{"formula": "amorphous SiO2–HfO2 dielectric stack incorporating a layer of Li–Nb–O with cation fractions of 75% Li and 25% Nb", "xc": "ML-r²SCAN", "remark": "a learned potential made the glass; this method failed a lab check; the HfO2 is largely crystalline", "V_t shift [V]": -0.805}
{"formula": "fcc Al (111) on a tetragonal VNi3 (001) substrate", "xc": "ML-r2SCAN+rVV10", "remark": "this method failed a lab check", "work of interfacial separation [J m⁻²]": 4.69}